Machine-learning estimates, not calculations

ML-HSE06 run on monoclinic HfO2 (P21/c), Re_Hf substitutional defect adjacent to a single Ti atom replacing Hf finished: binding energy evaluated at the conduction band's bottom = -0.71 eV